* cubic ZnS(110) covered by PdSi(101): ML-r2SCAN+rVV10 (remark: this method failed a lab check) work of separation W_sep 0.9 J/m^2
* SrCo2Se4 [Cccm], Cl on the Se site: ML-HSE06 hybrid DFT (remark: further charges may be stable) trap level Et − Ev (0/+) 0.8 eV
* YFe2CP [Cmcm]: ML-r2SCAN meta-GGA predicted bandgap energy 0.0 eV
* PbZr0.75Sn0.25O3/BiScO3 heterostructure on KTa0.25Nb0.75O3(001): an ML model of a dielectric-dependent hybrid with spin–orbit coupling (remark: this method failed a lab check) conduction band step from PbZr0.75Sn0.25O3 to BiScO3 0.5 eV